Rough figures, taken from calculations and perturbed at random

1. h-BN (space group P63/mmc), Be on B's site next to Mg on B's site: approximate HSE06 (remark: Be_B–Mg_B(0) has rearranged away from the named sites) pair binding energy (isolated defects minus complex) for Be$_{\mathrm{B}}^{-1}$ + Mg$_{\mathrm{B}}^{+1}$ → (Be$_{\mathrm{B}}$–Mg$_{\mathrm{B}}$)$^{0}$ 1.69 eV
2. monoclinic ZrO$_{2}$, Sc$_{\mathrm{Zr}}$–Si$_{\mathrm{Zr}}$ complex: approximate HSE06 (remark: some electrons of Sc_Zr–Si_Zr(-2) may be the host's own) pair binding energy (isolated defects minus complex) for Sc$_{\mathrm{Zr}}^{-1}$ + Si$_{\mathrm{Zr}}^{-1}$ → (Sc$_{\mathrm{Zr}}$–Si$_{\mathrm{Zr}}$)$^{-2}$ 0.26 eV
3. Si, Pt$_{\mathrm{Si}}$–F$_{\mathrm{i}}$ complex: approximate HSE06 pair binding energy (isolated defects minus complex) for p-type limit, E$_{F}$ = E$_{v}$ 0.52 eV
4. ordered Hf$_{0.5}$Zr$_{0.5}$O$_{2}$ (space group No. 7), Ga$_{\mathrm{Hf}}$–N$_{\mathrm{O}}$ complex, ordered alloy phase: approximate HSE06 pair binding energy (isolated defects minus complex) for neutral pair from neutral constituents 2.08 eV
5. GaN (gallium nitride), Mg$_{\mathrm{Ga}}$–Sc$_{\mathrm{Ga}}$ complex: approximate HSE06 pair binding energy (isolated defects minus complex) for neutral pair from neutral constituents -0.04 eV
6. alpha-quartz SiO$_{2}$ (space group No. 154), Al$_{\mathrm{Si}}$–Li$_{\mathrm{i}}$ complex: approximate HSE06 pair binding energy (isolated defects minus complex) for neutral pair from neutral constituents 7.13 eV
7. GaAs (gallium arsenide), V$_{\mathrm{As}}$–V$_{\mathrm{Ga}}$ complex: approximate HSE06 (remark: v_As can rearrange into a lower defect; v_Ga can rearrange into a lower defect) pair binding energy (isolated defects minus complex) for V$_{\mathrm{As}}^{+1}$ + V$_{\mathrm{Ga}}^{-3}$ → (V$_{\mathrm{As}}$–V$_{\mathrm{Ga}}$)$^{-2}$ 2.17 eV
8. theta-Al$_{2}$O$_{3}$ (space group No. 12), N$_{\mathrm{O}}$–Si$_{\mathrm{Al}}$ complex: approximate HSE06 pair binding energy (isolated defects minus complex) for n-type limit, E$_{F}$ = E$_{c}$ 0.38 eV
9. 4H-SiC, As$_{\mathrm{Si}}$–B$_{\mathrm{Si}}$ complex: approximate HSE06 pair binding energy (isolated defects minus complex) for As$_{\mathrm{Si}}^{+1}$ + B$_{\mathrm{Si}}^{-1}$ → (As$_{\mathrm{Si}}$–B$_{\mathrm{Si}}$)$^{0}$ 0.82 eV
10. HfO2 (space group Pca21), C on O's site next to Sr on Hf's site: approximate HSE06 pair binding energy (isolated defects minus complex) for C$_{\mathrm{O}}^{-1}$ + Sr$_{\mathrm{Hf}}^{-2}$ → (C$_{\mathrm{O}}$–Sr$_{\mathrm{Hf}}$)$^{-3}$ -0.36 eV
11. bixbyite In$_{2}$O$_{3}$, Mo$_{\mathrm{In}}$–Zn$_{\mathrm{In}}$ complex: approximate HSE06 pair binding energy (isolated defects minus complex) for Mo$_{\mathrm{In}}^{+3}$ + Zn$_{\mathrm{In}}^{-1}$ → (Mo$_{\mathrm{In}}$–Zn$_{\mathrm{In}}$)$^{+2}$ 1.48 eV
12. rhombohedral LaAlO$_{3}$ (space group No. 167), H$_{\mathrm{i}}$–H$_{\mathrm{i}}$ complex: approximate HSE06 pair binding energy (isolated defects minus complex) for H$_{\mathrm{i}}^{-1}$ + H$_{\mathrm{i}}^{+1}$ → (H$_{\mathrm{i}}$–H$_{\mathrm{i}}$)$^{0}$ 2.06 eV
13. C-type Sc$_{2}$O$_{3}$, Mg$_{\mathrm{Sc}}$–N$_{\mathrm{O}}$ complex: approximate HSE06 pair binding energy (isolated defects minus complex) for Mg$_{\mathrm{Sc}}^{-1}$ + N$_{\mathrm{O}}^{+2}$ → (Mg$_{\mathrm{Sc}}$–N$_{\mathrm{O}}$)$^{+1}$ 0.69 eV
14. A-type La$_{2}$O$_{3}$, Sr$_{\mathrm{La}}$–Y$_{\mathrm{La}}$ complex: approximate HSE06 (remark: the host may rearrange around Sr_La–Y_La(+1)) pair binding energy (isolated defects minus complex) for Sr$_{\mathrm{La}}^{0}$ + Y$_{\mathrm{La}}^{+1}$ → (Sr$_{\mathrm{La}}$–Y$_{\mathrm{La}}$)$^{+1}$ 0.31 eV
15. rutile SnO$_{2}$ (space group No. 136), V$_{\mathrm{O}}$–V$_{\mathrm{Sn}}$ complex: approximate HSE06 (remark: v_O–v_Sn can rearrange into a lower defect; v_Sn(0) can rearrange into a lower defect; the host may rearrange around v_Sn(0); v_Sn can rearrange into a lower defect) pair binding energy (isolated defects minus complex) for neutral pair from neutral constituents 4.17 eV
16. HfSiO$_{4}$ (space group No. 141), F$_{\mathrm{O}}$–Y$_{\mathrm{Hf}}$ complex: approximate HSE06 pair binding energy (isolated defects minus complex) for neutral pair from neutral constituents 6.3 eV